Surrogate-model predictions

- hexagonal Ho(10-10)/cubic Al(111) interface: ML-predicted r²SCAN+rVV10 work of separation 2.52 J/m²
- La(001)/TiSi(110) interface: ML-predicted r²SCAN+rVV10 (remark: this method has passed no lab check, and failed one on pairs that react) work of separation 2.33 J/m²
- Fm-3m Au(110) on Pm-3m VTc(110): ML-predicted r²SCAN+rVV10 work of separation 3.77 J/m²
- trigonal TiSe2(0001)/hexagonal Dy(10-11) interface: ML-predicted r²SCAN+rVV10 work of separation 2.53 J/m²
- cubic FeSi(110)/cubic Li2Te(110) interface: ML-predicted r²SCAN+rVV10 work of separation 1.18 J/m²
- cubic Ag(100)/hexagonal C(0001) interface: ML-predicted r²SCAN+rVV10 work of separation 0.46 J/m²
- cubic Cu(100)/hexagonal YB2(10-10) interface: ML-predicted r²SCAN+rVV10 work of separation 4.02 J/m²
- TiSi2(010) (Fddd)/orthorhombic TaB(111) interface: ML-predicted r²SCAN+rVV10 work of separation 3.79 J/m²
- Pm-3m HfRu(100) on P42/mnm MgH2(100): ML-predicted r²SCAN+rVV10 (remark: this method failed a lab check: work of separation) work of separation 2.84 J/m²
- rhombohedral Ni3C(10-14)/cubic ZrMo2(110) interface: ML-predicted r²SCAN+rVV10 work of separation 4.96 J/m²
- tetragonal ThOS(001)/trigonal MgO2H2(0001) interface: ML-predicted r²SCAN+rVV10 work of separation 0.29 J/m²
- hexagonal Re(0001)/rhombohedral Sb2Te3(0001) interface: ML-predicted r²SCAN+rVV10 (remark: this method failed a lab check: work of separation) work of separation 1.71 J/m²
- tetragonal K2PdCl4(001)/cubic NaH(100) interface: ML-predicted r²SCAN+rVV10 work of separation 0.23 J/m²
- P42/mnm V8N(100) on I4/mmm WSi2(001): ML-predicted r²SCAN+rVV10 work of separation 4.91 J/m²
- tetragonal CuMnAs(001)/trigonal SrMg2N2(0001) interface: ML-predicted r²SCAN+rVV10 (remark: this method failed a lab check: work of separation) work of separation 1.56 J/m²
- Im-3m Nb(110) on Pm-3m BaSnO3(100): ML-predicted r²SCAN+rVV10 (remark: this method failed a lab check: work of separation) work of separation 3.3 J/m²
- cubic HfIr3(100)/orthorhombic Ba2PdF6(100) interface: ML-predicted r²SCAN+rVV10 (remark: this method failed a lab check: work of separation) work of separation 1.8 J/m²
- tetragonal Nb5Ge3(101)/cubic Ag(111) interface: ML-predicted r²SCAN+rVV10 work of separation 2.36 J/m²
- Pm-3n Mo3Si(110) on Pm-3m YZn(110): ML-predicted r²SCAN+rVV10 work of separation 3.65 J/m²
- cubic Ge(110)/cubic SrZrO3(110) interface: ML-predicted r²SCAN+rVV10 work of separation 1.31 J/m²
- hexagonal WB2(0001)/orthorhombic Cu3Al(100) interface: ML-predicted r²SCAN+rVV10 work of separation 4.31 J/m²
- tetragonal Zr2Si(101)/orthorhombic ZrGe2(010) interface: ML-predicted r²SCAN+rVV10 work of separation 3.26 J/m²
- Cu(111) on TiSi2(010) (C54 structure): ML-predicted r²SCAN+rVV10 (remark: this method has passed no lab check, and failed one on pairs that react) work of separation 3.02 J/m²
- monoclinic MoO2(010)/rhombohedral Zr3O(0001) interface: ML-predicted r²SCAN+rVV10 work of separation 4.27 J/m²